ML estimates for real and hypothetical materials (not simulated directly):

Within ML-r²SCAN, Pu<sub>3</sub>HfZn<sub>10</sub>InPd<sub>8</sub> (P1) is found to have a spin polarization at the Fermi level of 22 %.
BaCaZnN<sub>2</sub> (C2/m) was studied in ML-HSE06, where its sub-bandgap reflectance equals 0.176.